These calculated values have been blurred a little, so none is exact

polar orthorhombic HfO2, substitutional Ti on the Hf site paired with a vacancy on the Hf sublattice at nearest-neighbour distance by approximate HSE06 (remark: the host may rearrange around Ti_Hf–v_Hf(0); the host may rearrange around Ti_Hf–v_Hf(-1); Ti_Hf–v_Hf can rearrange into a lower defect) → transition level above valence band (0/-1) 1.55 eV